Estimates for ideal, clean interfaces

compound	functional	interfacial work of separation [J/m2]
film of SrH2(100) (Pnma) on Si(110) (Fd-3m)	ML-predicted r2SCAN+rVV10	1.7